Within ML-r²SCAN shifted to the HSE06 gap, Ag₂BaCr₂O₈ [R3̄m, #166] is found to have a n_c(589 nm) of 2.43.

Tl₂InPaS₄ [P2/m, #10] was studied in ML-r²SCAN+rVV10 shifted to the HSE06 gap, where its n_c(589 nm) equals 3.27.

KClO₄ (perchlorate of potash) [Pnma, #62] was studied in ML-r²SCAN shifted to the HSE06 gap, where its n_c(589 nm) equals 1.53.

Sr₄As₂SiS₁₁ [Cmc2₁, #36] was studied in ML-r²SCAN+rVV10 shifted to the HSE06 gap, where its n_c(589 nm) equals 2.43.

Within ML-r²SCAN+U shifted to the HSE06 gap, Cu₂SiSnO₆ [C2/c, #15] is found to have a n_c(589 nm) of 1.93.

SmCu₂TlO₄ [P3̄m1, #164] was studied in ML-r²SCAN shifted to the HSE06 gap, where its n_c(589 nm) equals 2.33.

Within ML-r²SCAN shifted to the HSE06 gap, LaF₃ (lanthanum(III) fluoride) [P6₃/m, #176] is found to have a n_c(589 nm) of 1.56.

Within ML-r²SCAN+rVV10 shifted to the HSE06 gap, P₄N₄Br₈ [P4₂/n, #86] is found to have a n_c(589 nm) of 1.97.